Approximate values: calculated results with some random noise added.

When Mg on Si's site next to P on Si's site in β-Si3N4 (P63/m) is treated with approximate HSE, the metastable charge-state transition level (1−/2−) under the CBM is 0.2 eV.
With the approximate HSE functional, the metastable charge-state transition level (2−/3−) under the CBM for a complex of La at the Hf position and Sr at the Hf position in hafnium zirconate (#7, an ordered alloy) works out to 4.80 eV.
Turning to a complex of N at the O position and Si at the Hf position in monoclinic hafnium dioxide (#14), the approximate HSE metastable charge-state transition level (1+/0) under the CBM amounts to about 3.68 eV.
Based on approximate HSE, the metastable charge-state transition level (1−/2−) under the CBM for a complex of Ca at the Hf position and Zr at the Hf position in monoclinic hafnium dioxide is estimated at 4.82 eV.
In the case of a complex of Mg at the Zr position and Sc at the Zr position in baddeleyite (zirconium oxide), the metastable charge-state transition level (1−/2−) under the CBM from approximate HSE is about 3.10 eV.
